ML estimates:

At the ML-r²SCAN level, Pt3Pd2GaHf (space group I4/mmm) shows an electron-phonon resistivity at 300 K of 12 μΩ-cm.
According to ML-r²SCAN+rVV10, Pm-3m TbZn(111) on I-42m Cu2ZnSiTe4(001) (remark: this method failed a lab check) has a work of separation per unit area of 2.4 J m-2.
According to ML-r²SCAN+rVV10, BiGa4NaAt5I3 (space group I4/m) has a m_e* of 0.4 m_e.
According to ML-r²SCAN+rVV10 with HSE06 band edges, GaAs(111)B [F-43m] with a SnO(001) [P4/nmm] overlayer has a valence band offset of SnO with respect to GaAs of -0.2 eV.